Predictions of a model fitted to DFT for real and hypothetical materials.

- a-SiHfON (27.2 at.% Si, 12.2 at.% Hf, 24.2 at.% O and 36.4 at.% N): ML-DFT-r2SCAN (remark: a learned potential made the glass) static k value 11.2
- a-BZrAlON (24.8 at.% B, 15 at.% Zr, 3 at.% Al, 28.6 at.% O and 28.6 at.% N): ML-DFT-r2SCAN (remark: a learned potential made the glass) static k value 13.1
- amorphous Zr70Al25Sr5 oxide: ML-DFT-r2SCAN (remark: a learned potential made the glass) static k value 19.4
- a-SiTiON (33.1 at.% Si, 6.8 at.% Ti, 21.1 at.% O and 39.1 at.% N): ML-DFT-r2SCAN (remark: a learned potential made the glass) static k value 9.3